crystal	space group	system	theory	remark	result
amorphous Al74Ti16Zr10 oxide	-	-	ML-r2SCAN+rVV10	a learned potential made the glass	Young's modulus (Y) 153 GPa
crystalline TiN on amorphous HfSiO4	-	-	ML-r2SCAN	a learned potential made the glass; this method failed a lab check	effective metal work function 3.93 eV
InNa$_{3}$Rb$_{2}$I$_{6}$	No. 12	-	ML-r2SCAN+rVV10	without LO-TO splitting	highest-frequency Γ mode without LO–TO splitting 150 cm^-1
Ni$_{4}$ScSb	No. 216	-	ML-r2SCAN	-	plasma frequency 2.22 eV
SrHf$_{0.5}$Sn$_{0.5}$O$_{3}$/Ba$_{0.5}$Pb$_{0.5}$Hf$_{0.75}$Ti$_{0.25}$O$_{3}$, coherently strained to (001)-oriented LaYO$_{3}$	-	-	an ML model of a dielectric-dependent hybrid + spin-orbit coupling	this method failed a lab check	valence band offset (SrHf$_{0.5}$Sn$_{0.5}$O$_{3}$ relative to Ba$_{0.5}$Pb$_{0.5}$Hf$_{0.75}$Ti$_{0.25}$O$_{3}$) -0.97 eV
NdSc5Ni	P212121	(011) surface	ML-RPBE	-	DFT (RPBE) adsorption energy for N* -3.06 eV
GaCr	No. 221	one gallium and one chromium atom with their lattice sites swapped, charge: 0	ML-r2SCAN	-	site-exchange energy for two neighboring atoms 1.10 eV
melt-quenched amorphous Se$_{52}$Ge$_{17}$Sb$_{16}$Te$_{15}$	-	-	ML-r2SCAN	a learned potential made the glass	dielectric constant κ (static) 15.7
rubidium metaarsenite	No. 57	native O interstitial ($\mathrm{O_{i}}$)	ML-DD-RSH-CAM	further charges may be stable	(0/1+) thermodynamic transition level above the valence band edge 1.90 eV
Cu$_{3}$Y$_{7}$Te$_{12}$	No. 1	Cd at the Cu position (CdCu)	ML-HSE06	further charges may be stable	(1−/0) thermodynamic transition level above the valence band edge 1.27 eV
Ti$_{5}$Si$_{3}$ (10$\bar{1}$0) [P6$_{3}$/mcm]/BaZrO$_{3}$ (100) [Pm$\bar{3}$m] interface, fit 2	-	-	ML-r2SCAN+rVV10 with HSE06 band edges	this method failed a lab check	n-type barrier height 0.48 eV
HfTiCr2Sn2O12	Pm	-	ML-r2SCAN+U and HSE06	-	clamped-ion dielectric permittivity ε(∞) 5.49
Ru$_{21}$Ba	No. 189	-	ML-r2SCAN	-	plasma frequency 4.30 eV
ScZr$_{2}$Y	No. 63	-	ML-r2SCAN, quasi-harmonic to first order	-	direction-averaged linear expansion coefficient α$_{L}$(300 K) computed with the r2SCAN functional 8.7 ×10⁻⁶ K⁻¹
SnInF$_{5}$	No. 12	-	ML-r2SCAN+rVV10	-	hole effective mass m$_{h}$* 2.15 m₀
Cs7Fe4SnAu2S11	R3	-	ML-GW (G0W0 from r2SCAN)	-	predicted VBM–CBM gap 1.96 eV
Cs3KTe2	P-1	-	ML-HSE06	-	clamped-ion dielectric permittivity ε(∞) 3.56
Co$_{9}$Er$_{4}$LiGe$_{6}$	No. 147	neutral missing Er atom (VEr), under erbium-rich conditions	ML-r2SCAN	-	E$_{f}$ 3.25 eV
(20$\bar{1}$) GaBiCl$_{6}$ surface	No. 8	-	ML-r2SCAN+rVV10	-	specific surface energy 0.12 J/m^2
HgK$_{2}$GeSe$_{4}$	No. 121	-	ML-r2SCANh	-	clamped-ion dielectric permittivity ε(∞) 5.39
Sr2Sn(AsO4)2	R-3m	(10-11) surface	ML-r2SCAN	-	ionization potential (IP) 5.09 eV
melt-quenched amorphous SnO$_{2}$-GeO$_{2}$-Ga$_{2}$O$_{3}$ (molar ratio 44.2:39.5:16.3)	-	-	ML-r2SCAN+rVV10	a learned potential made the glass	ΔE$_{f}$ -1.77 eV per atom
largely disordered PtSc on an a-HfO$_{2}$ substrate	-	-	ML-r2SCAN	a learned potential made the glass	unrelaxed W$_{ad}$ 3.98 J/m^2
CoPt (001) [P4/mmm]/Cu$_{3}$TaTe$_{4}$ (100) [P$\bar{4}$3m] interface	-	-	ML-r2SCAN+rVV10 with HSE06 band edges	this method failed a lab check	n-type barrier height 0.75 eV
U$_{3}$RbO$_{9}$	No. 65	-	ML-r2SCAN+U	-	predicted VBM–CBM gap 1.33 eV
BeHgSn2As4	I-4	-	ML-HSEsol	without LO-TO splitting	highest-frequency Γ mode without LO–TO splitting 481 cm^-1
ZrS$_{3}$ (001) [P2$_{1}$/m] with a GaSe (0001) [P$\bar{6}$m2] overlayer	-	-	ML-r2SCAN+rVV10 with HSE06 band edges	-	valence band offset (GaSe relative to ZrS$_{3}$) 1.24 eV
a-Hf$_{0.8}$Sc$_{0.2}$O$_{1.9}$/Ga$_{2}$AsSb stack	-	-	ML-r2SCAN with hybrid band edges	a learned potential made the glass; this method failed a lab check	conduction band discontinuity (Hf$_{0.8}$Sc$_{0.2}$O$_{1.9}$ minus Ga$_{2}$AsSb) 2.54 eV
Co$_{6}$OAt$_{11}$	No. 29	-	ML-r2SCAN+U	-	electron effective mass 11.3 m₀
ordered Mg$_{0.2}$Hg$_{0.8}$Te	No. 160	-	ML-r2SCAN+rVV10	-	ΔE$_{f}$ -0.31 eV per atom
TiO2-terminated BaTiO$_{3}$ (001) (cubic perovskite type)–Au (111) interface	-	-	ML-r2SCAN+rVV10	this method failed a lab check	ideal work of separation 0.86 J/m^2
melt-quenched amorphous Si$_{0.23}$B$_{0.41}$H$_{0.36}$ (2.069 g/cm3)	-	-	ML-r2SCAN+rVV10	a learned potential made the glass	ΔE$_{f}$ 0.16 eV per atom